Estimated by a model fitted to DFT

crystal; functional; remark; result
CrB-type NiB(010) on top of orthorhombic FeB(110); surrogate r2SCAN+rVV10; -; work per unit area to separate the interface into two free surfaces 2.9 J/m²
orthorhombic VB(010) on top of monoclinic Ba₃P₁₄(010); surrogate r2SCAN+rVV10; this method failed a lab check: work of separation; work per unit area to separate the interface into two free surfaces 2.12 J/m²
cubic Ca(100) on top of orthorhombic SrSnO₃(010); surrogate r2SCAN+rVV10; this method failed a lab check: work of separation; work per unit area to separate the interface into two free surfaces 3.43 J/m²
hexagonal ZrB₂(101̄1) on top of cubic K₂O(111); surrogate r2SCAN+rVV10; this method failed a lab check: work of separation; work per unit area to separate the interface into two free surfaces 0.56 J/m²
P63/mmc Ti(10-11) on P4/nmm ZrSiSe(001); surrogate r2SCAN+rVV10; -; work per unit area to separate the interface into two free surfaces 2.47 J/m²
TaB(101) (CrB type)–Li(110) interface; surrogate r2SCAN+rVV10; this method has passed no lab check, and failed one on pairs that react; reversible work per unit area to separate the interface into two free surfaces 2.26 J/m²
hexagonal HfB₂(112̄0) on top of orthorhombic Pd₇Se₄(010); surrogate r2SCAN+rVV10; -; work per unit area to separate the interface into two free surfaces 4.03 J/m²
α-BaCu₂S₂(001) on top of orthorhombic RuGa₂(001); surrogate r2SCAN+rVV10; -; work per unit area to separate the interface into two free surfaces 2.14 J/m²
R-3m TlBiS2(10-14) on R-3m B6As(10-11); surrogate r2SCAN+rVV10; -; work per unit area to separate the interface into two free surfaces 1.4 J/m²
TiO2-terminated BaTiO₃(001) (cubic perovskite type)–Na(110) interface; surrogate r2SCAN+rVV10; this method failed a lab check: a work of adhesion's change between two substrates; reversible work per unit area to separate the interface into two free surfaces 1.54 J/m²
hexagonal Zr₅Si₃(101̄0) on top of monoclinic HfTe₃(001); surrogate r2SCAN+rVV10; -; work per unit area to separate the interface into two free surfaces 1.99 J/m²
fcc Pd(111) on top of 1T'-MoTe₂(001); surrogate r2SCAN+rVV10; -; work per unit area to separate the interface into two free surfaces 1.73 J/m²
monoclinic HfTe₃(001) on top of orthorhombic CaAg(001); surrogate r2SCAN+rVV10; -; work per unit area to separate the interface into two free surfaces 1.62 J/m²
triclinic Nb₂Se₉(001) on top of zircon-type TaBO₄(100); surrogate r2SCAN+rVV10; -; work per unit area to separate the interface into two free surfaces 1.08 J/m²
Si₃N₄(0001) (β-silicon nitride structure)–Cu(001) interface; surrogate r2SCAN+rVV10; this method failed its lab check; reversible work per unit area to separate the interface into two free surfaces 1.66 J/m²
P63/mmc PtSb(10-10) on I-42m Cu2CdSiTe4(001); surrogate r2SCAN+rVV10; this method failed a lab check: work of separation; work per unit area to separate the interface into two free surfaces 0.61 J/m²
β-W(110) on top of cubic BaF₂(110); surrogate r2SCAN+rVV10; this method failed a lab check: work of separation; work per unit area to separate the interface into two free surfaces 0.84 J/m²
Pnnm CaBr2(110) on Pnnm PtO2(010); surrogate r2SCAN+rVV10; -; work per unit area to separate the interface into two free surfaces 0.92 J/m²
tetragonal TiGa₃(001) on top of fcc Pb(100); surrogate r2SCAN+rVV10; -; work per unit area to separate the interface into two free surfaces 1.43 J/m²
hexagonal Ta₄AlC₃(0001) on top of hexagonal Hf₅Ge₃(101̄1); surrogate r2SCAN+rVV10; -; work per unit area to separate the interface into two free surfaces 3.76 J/m²
D022 NbGa₃(101) on top of tetragonal Ta₂B(211); surrogate r2SCAN+rVV10; -; work per unit area to separate the interface into two free surfaces 3.89 J/m²
cubic CaTe(100) on top of trigonal HfS₂(0001); surrogate r2SCAN+rVV10; -; work per unit area to separate the interface into two free surfaces 0.33 J/m²
cubic Ni₃Ge(111) on top of fcc Ni(111); surrogate r2SCAN+rVV10; -; work per unit area to separate the interface into two free surfaces 4.49 J/m²
rock-salt LaBi(100) on top of fcc Pd(111); surrogate r2SCAN+rVV10; -; work per unit area to separate the interface into two free surfaces 2.62 J/m²